Estimated by a model fitted to DFT

C40 NbGe2(0001)/tetragonal ZrS(001) interface by surrogate r²SCAN+rVV10 => work of separation 1.4 J/m²
trigonal Tm2O2S(01-11)/pyrochlore Ca2Ta2O7(100) interface by surrogate r²SCAN+rVV10 => work of separation 1.1 J/m²
cubic CsF(100)/hexagonal InN(11-20) interface by surrogate r²SCAN+rVV10 => work of separation 0.8 J/m²
orthorhombic GeSe(001)/cubic Cu3NbS4(110) interface by surrogate r²SCAN+rVV10 => work of separation 0.5 J/m²
Fm-3m PtSn2(110) on Fm-3m ScS(100) by surrogate r²SCAN+rVV10 => work of separation 1.1 J/m²
cubic CaSe(100)/orthorhombic Sr3P4(100) interface by surrogate r²SCAN+rVV10 => work of separation 0.5 J/m²
η′-Cu6Sn5(001)/orthorhombic ZrSi(010) interface by surrogate r²SCAN+rVV10 => work of separation 2.1 J/m²
β-PbF2(111)/zinc-blende BeTe(111)A interface by surrogate r²SCAN+rVV10 => work of separation 1.2 J/m²
cubic TmAu(110)/MAX-phase Ti2AlN(0001) interface by surrogate r²SCAN+rVV10 => work of separation 3.2 J/m²
loellingite FeAs2(101)/orthorhombic SrZrO3(010) interface by surrogate r²SCAN+rVV10 => work of separation 1.1 J/m²
Fd-3m HfMo2(111) on Im-3m Mo(110) by surrogate r²SCAN+rVV10 => work of separation 5.8 J/m²
rhombohedral SmSI(0001)/rhombohedral MoS2(0001) interface by surrogate r²SCAN+rVV10 => work of separation 0.2 J/m²
rhombohedral LiPb(11-20)/cubic Ca(111) interface by surrogate r²SCAN+rVV10 => work of separation 1.3 J/m²
tetragonal TiAlN2(110) [rock salt (100)]/tetragonal WB(001) interface by surrogate r²SCAN+rVV10 => work of separation 2.1 J/m²
cubic ZrIr3(111)/cubic Ba2MgWO6(111) interface by surrogate r²SCAN+rVV10 (remark: this method failed a lab check: work of separation) => work of separation 1.8 J/m²
I41/amd CaCrO4(110) on Cmc21 Al4CO4(110) by surrogate r²SCAN+rVV10 => work of separation 1.1 J/m²